Output of a DFT surrogate for real and hypothetical materials (not calculations):

ML-r²SCAN run on Y₃Ni₄Sb₂P₂ in I4̄3m, cubic finished: abs. cross section per particle volume (small sphere in water, 400–700 nm) = 15.9 μm²/μm³